# Approximate values from a learned model for materials that may not exist (not first-principles results)

Crystal	Space group	Case	Functional	Remark	Transition level ε(+1/0) measured from the VBM [eV]
Ca2TiSi2O8	P4bm	Ti on Si's site	ML-r2SCAN with HSE06 band edges	further charges may be stable	1.00